Properties predicted by machine learning for known or invented materials (not first-principles results)

ML-r2SCAN with HSE06's shift predicts that melt-quenched amorphous Si0.9Zr0.1O0.9N0.73 (remark: a learned potential made the glass; this method failed a lab check) has an estimated Tauc optical gap of 3.93 eV.
ML-r2SCAN with HSE06's shift gives melt-quenched amorphous ZnO–Nb2O5–SiO2–TiO2 (70.7 mol% ZnO, 8.7 mol% Nb2O5, 14.1 mol% SiO2, 6.5 mol% TiO2) (remark: a learned potential made the glass; this method failed a lab check) an estimated Tauc optical gap of 3.95 eV.
ML-r2SCAN with HSE06's shift predicts that amorphous Mo45B28La15P12 oxynitride with 18% N (remark: a learned potential made the glass; this method failed a lab check) has an estimated Tauc optical gap of 3.68 eV.
ML-r2SCAN with HSE06's shift predicts that melt-quenched amorphous ZnO–SiO2–WO3–MgO (56 mol% ZnO, 22 mol% SiO2, 18 mol% WO3, 4 mol% MgO) (remark: a learned potential made the glass; this method failed a lab check) has an estimated Tauc optical gap of 4.20 eV.
ML-r2SCAN with HSE06's shift predicts that melt-quenched amorphous In2O3–WO3–SiO2 (44.9 mol% In2O3, 27.5 mol% WO3, 27.5 mol% SiO2) (remark: a learned potential made the glass; this method failed a lab check) has an estimated Tauc optical gap of 3.71 eV.
ML-r2SCAN with HSE06's shift gives melt-quenched amorphous Hf57Te30Ge13 (remark: a learned potential made the glass; this method failed a lab check) an estimated Tauc optical gap of 2.26 eV.
ML-r2SCAN with HSE06's shift predicts that amorphous W51Nb49 oxynitride with 50% N (remark: a learned potential made the glass; this method failed a lab check) has an estimated Tauc optical gap of 2.88 eV.
ML-r2SCAN with HSE06's shift gives melt-quenched amorphous Si0.99B0.01O1.31N0.46 (remark: a learned potential made the glass; this method failed a lab check) an estimated Tauc optical gap of 5.59 eV.
ML-r2SCAN with HSE06's shift gives amorphous Ta59Nb41 oxide (remark: a learned potential made the glass; this method failed a lab check) an estimated Tauc optical gap of 4.32 eV.
ML-r2SCAN with HSE06's shift predicts that amorphous Al53Si47 oxynitride with 40% N (remark: a learned potential made the glass; this method failed a lab check) has an estimated Tauc optical gap of 5.13 eV.
ML-r2SCAN with HSE06's shift gives melt-quenched amorphous ZrO2–HfO2–SrO (57 mol% ZrO2, 29 mol% HfO2, 14 mol% SrO) (remark: a learned potential made the glass; this method failed a lab check) an estimated Tauc optical gap of 5.25 eV.
ML-r2SCAN with HSE06's shift gives amorphous Ge23As25Te52 (remark: a learned potential made the glass; this method failed a lab check) an estimated Tauc optical gap of 0.64 eV.
ML-r2SCAN with HSE06's shift gives amorphous Hf51Ta38Si11 oxide (remark: a learned potential made the glass; this method failed a lab check) an estimated Tauc optical gap of 4.96 eV.
ML-r2SCAN with HSE06's shift gives amorphous Bi48Ta31Zr21 oxide (remark: a learned potential made the glass; this method failed a lab check) an estimated Tauc optical gap of 3.86 eV.
ML-r2SCAN with HSE06's shift gives amorphous Si27Ge22S51 (remark: a learned potential made the glass; this method failed a lab check) an estimated Tauc optical gap of 1.57 eV.
ML-r2SCAN with HSE06's shift predicts that melt-quenched amorphous Si34Te28La20Sb18 (remark: a learned potential made the glass; this method failed a lab check) has an estimated Tauc optical gap of 1.10 eV.